## amorphous SiO2/HfO2 with a mixed-oxide dipole layer (50% Lu, 50% Sc)
ML-DFT (r2SCAN) results
remark: a learned potential made the glass; this method failed a lab check; the HfO2 is largely crystalline
Vth shift: -0.188 V

## amorphous SiO2/HfO2 with a mixed-oxide dipole layer (75% Sn, 25% In)
ML-DFT (r2SCAN) results
remark: a learned potential made the glass; this method failed a lab check; the HfO2 is largely crystalline
Vth shift: -0.043 V

## amorphous SiO2/HfO2 with an oxide layer of 50% Dy and 50% Mo
ML-DFT (r2SCAN) results
remark: a learned potential made the glass; this method failed a lab check; the HfO2 is largely crystalline
Vth shift: -0.237 V

## amorphous SiO2/HfO2 with an oxide layer of 75% Yb and 25% Mg
ML-DFT (r2SCAN) results
remark: a learned potential made the glass; this method failed a lab check; the HfO2 is largely crystalline
Vth shift: -0.289 V